Machine-learned estimates follow: all values approximate what the named method would give, and none is a calculation or measurement. Some random noise has been added.

The ML-estimated r2SCAN+rVV10 prediction for the separation energy per unit area (after relaxation, impurity kept on the side that minimizes the energy) of the interface between Pb(111) and Al-ended 211 MAX-structured Ti<sub>2</sub>AlC(0001) containing C impurities at 1.1e15 cm⁻² (remark: this method has passed no lab check, and failed one on pairs that react) is 0.6 J/m2.
As for the As–C complex (AsP–CP) in zincblende indium phosphide, the binding energy (positive if they attract) (between neutral defects) with ML-estimated HSE06 comes out at 0.2 eV.
Within the ML-estimated r²SCAN approximation, the work of adhesion (energy per area to part the interface into relaxed surfaces, leaving the impurity where the energy is lower) for Ru(0001) on baryte-structured BaSO<sub>4</sub>(100) with 5.2 atoms of C per square nanometre trapped beneath the film (remark: not checked against measurements) takes the value about 0.2 J/m2.
Note on a vacant site bordered by one In in substitutional positions in diamond cubic Si (Fd-3m) with an interstitial Zr atom attached: interstitial trapping energy (energy before capture minus energy after, neutral charge states throughout) with ML-estimated HSE06 is 2.5 eV.
Method: ML-estimated HSE06; property: binding energy (positive if they attract) (between neutral defects); structure: In on Si's site next to interstitial C in diamond cubic Si (Fd-3m); value: 0.9 eV.
The ML-estimated r²SCAN functional places the interfacial work of separation (both surfaces relaxed, impurity retained by the one that binds it more strongly) for Au(111) on Ta-ended ε-Fe2N-structured Ta<sub>2</sub>N(0001) with 13.5 atoms/nm² of Zr trapped beneath the film (remark: not checked against measurements) at 3.3 J/m2.
The entry for an extra C atom between lattice sites at the boundary between Ge(001) and a film of Y (remark: an idealized interface) records the ML-estimated r²SCAN dopant segregation energy (best interface site relative to the semiconductor interior, negative if the interface is preferred) as -3.5 eV.
If you need the trap binding energy (last interstitial only, all species neutral, positive if trapped) for a single C interstitial held at the Sb2V complex in diamond-cubic Ge, ML-estimated HSE06 gives 2.9 eV.
ML-estimated r²SCAN interfacial work of separation (both surfaces relaxed, impurity retained by the one that binds it more strongly) for Ru(0001) deposited over 12.3 atoms of H per square nanometre on tugarinovite-structured MoO<sub>2</sub>(-101) (remark: not checked against measurements): about 0.3 J/m2.
Estimated segregation energy (best interface site versus semiconductor bulk, negative values favour pile-up) for Mg occupying one Si site at the Si(001) face beneath a layer of TaAl<sub>3</sub> (relaxed from COD 4312726) (remark: an idealized interface) (ML-estimated r²SCAN): -2.0 eV.
The predicted work of separation for the interface between Cu(001) and B-ended aluminium diboride-structured TaB<sub>2</sub>(0001) containing N at an areal density of 5.3 nm^-2 (remark: not checked against measurements), using ML-estimated r²SCAN, is 2.11 J/m2.
ML-estimated HSE06 E_bind for neutral pair from neutral constituents (positive if bound) for Mn on the Si site adjacent to Ta on the Ge site in zinc-blende Si0.5Ge0.5 (atomically ordered alloy): 2.5 eV.
Result for the interface between Ta(110) and TiAl-ended antiperovskite-structured Ti<sub>3</sub>AlN(001) containing F at a dose of 5.9e14 cm^-2 (remark: this method has passed no lab check, and failed one on pairs that react), ML-estimated r2SCAN+rVV10 level, relaxed work of separation (impurity left on the energetically preferred surface): 2.04 J/m2.
For interstitial Ti next to interstitial W in rutile TiO2 (P42/mnm), the binding energy (positive if they attract) (between neutral defects) at the ML-estimated HSE06 level of theory is about -0.8 eV.
Based on ML-estimated r²SCAN, the relaxed interfacial work of separation for the Ga(010)/bixbyite-structured Y<sub>2</sub>O<sub>3</sub>(110) interface after the addition of Mn at a coverage of 0.38 ML (remark: not checked against measurements) is estimated at 1.0 J/m2.
The ML-estimated HSE06 data give the binding energy (> 0 is attractive) for neutral defects for Al on Zn's site next to interstitial Zr in ZnTe (F-43m) as about 0.2 eV.
Estimated dopant segregation energy (best interface site relative to the semiconductor interior, negative if the interface is preferred) for Mo<sub>3</sub>Ge on Ge(110) with a single Pd interstitial at the interface (remark: an idealized interface) (ML-estimated r²SCAN): -1.70 eV.
